Within ML-r2SCAN+rVV10, amorphous Hf71Si29 oxynitride with 32% N (remark: a learned potential made the glass) is found to have a Young's modulus of 146 GPa.

Mg0.67Si0.33OxNy glass (N/(N+O) = 0.05) was studied in ML-r2SCAN+rVV10 (remark: a learned potential made the glass), where its Young's modulus equals 116 GPa.

Within ML-r2SCAN+rVV10, amorphous Ge44Al31Ti15Sr10 oxide (remark: a learned potential made the glass) is found to have a Young's modulus of 81 GPa.

In0.7Ti0.3OxNy glass (N/(N+O) = 0.33) was studied in ML-r2SCAN+rVV10 (remark: a learned potential made the glass), where its Young's modulus equals 114 GPa.

Ge0.78Sc0.18Ga0.04O1.89 glass was studied in ML-r2SCAN+rVV10 (remark: a learned potential made the glass), where its Young's modulus equals 63 GPa.

Te0.68Zr0.32O2 glass was studied in ML-r2SCAN+rVV10 (remark: a learned potential made the glass), where its Young's modulus equals 55 GPa.

Within ML-r2SCAN+rVV10, Se5Si30Te49Zn16 glass (remark: a learned potential made the glass) is found to have a Young's modulus of 26.6 GPa.

Sr0.56Si0.39B0.05OxNy glass (N/(N+O) = 0.14) was studied in ML-r2SCAN+rVV10 (remark: a learned potential made the glass), where its Young's modulus equals 66 GPa.

C0.7H0.25Si0.05 glass (1.787 g/cc) was studied in ML-r2SCAN+rVV10 (remark: a learned potential made the glass), where its Young's modulus equals 116 GPa.

Hf0.68Ta0.16Zr0.08Al0.08O2.04 glass was studied in ML-r2SCAN+rVV10 (remark: a learned potential made the glass), where its Young's modulus equals 142 GPa.

amorphous In12Sb6Se82 was studied in ML-r2SCAN+rVV10 (remark: a learned potential made the glass), where its Young's modulus equals 18.1 GPa.

Within ML-r2SCAN+rVV10, Si0.93P0.05Al0.02OxNy glass (N/(N+O) = 0.28) (remark: a learned potential made the glass) is found to have a Young's modulus of 111 GPa.